At the ML-r²SCAN level, the (211) face of tetragonal Tl₃AlP₄ (I-42m) shows a specific surface energy of 0.6 J/m².

At the ML-r²SCAN level, HfSc2SnBi3O14 (P-1) shows a heat of formation of -2.2 eV/atom.

At the ML-r2SCAN+rVV10 level, monoclinic Al₂InGa₆P₉ (Cc) (temperature: 300) shows an average LTC at room temperature excluding isotope scattering, from r2SCAN Boltzmann transport calculations of 44 W/(m K).

According to ML-r²SCAN, cubic Ce₃PbC (Pm-3m) has a heat of formation of -0.5 eV/atom.

At the ML-r²SCAN level, orthorhombic Mo₃AuO (Imma) shows a bulk modulus B of 228 GPa.

At the ML-r2SCAN+rVV10 level, the Zr (0001)–PdSi (011) interface (remark: this method failed a lab check) shows a reversible work per unit area to separate the interface into two free surfaces of 3.8 J/m².

At the ML-r2SCAN+rVV10 with HSE06 band edges level, Pbcn Rh2O3(010) on I-4 ZnGa2Se4(001), fit 2 shows a ΔE_v (film relative to the substrate) of -0.3 eV.

At the ML-r²SCAN level, SrYLiS3 (C2/m) shows a static relative permittivity of 15.